compound  space group  functional  F_vib(200 K) [meV atom⁻¹]
BiGa8Sb6Zr  Fmm2  ML-r2SCAN+rVV10  -7.7
F5LaMn  P-1  ML-r²SCAN  20.4
Mg14O16VZn  Pmmm  ML-r2SCAN+U  67.1
Hf4P3  R-3m  ML-r²SCAN  16.7
LiSr3TaO6  R-3c  ML-r²SCAN  36.7
double perovskite barium nickel tungstate  -  ML-r2SCAN+U  44.3
CsI  Pm-3m  ML-r2SCAN+rVV10  -45.8
As4Ga5Sb2Sc  P2_12_12_1  ML-r²SCAN  4.5
MgO6PPt  P-31c  ML-r²SCAN  78.0
Mn8N27NdO2P12W  I-43m  ML-r²SCAN  89.7
CsHoSe3Zn  Cmcm  ML-r2SCAN+rVV10  -12.4
calcium orthoplumbate (Ca2PbO4)  Pmma  ML-r²SCAN  43.3
MnNi2PtS8  P2/m  ML-r2SCAN+U  30.7
C2H6NaN4O4P  Fdd2  ML-r2SCAN+rVV10  177.1
AsGaS3Se  P1  ML-r2SCAN+rVV10  16.4
C3H5I3CaN2  C2/c  ML-r2SCAN+rVV10  144.1
GaGeLa  P3m1  ML-r²SCAN  -4.1
O8P2PtSc  P-1  ML-r2SCAN+U  81.4
Ga2OSn6  Fm-3m  ML-r²SCAN  -14.4
AsSe3Sn  R-3  ML-r2SCAN+rVV10  -14.1
Rb6SeI4  P4/mnc  ML-r2SCAN+rVV10  -42.1
ClHOZn  P6_3mc  ML-r2SCAN+rVV10  99.8
MnH15C21BrO6  P21/c  ML-r²SCAN  188.9
BiNi2O6Sb  R3  ML-r2SCAN+U  50.8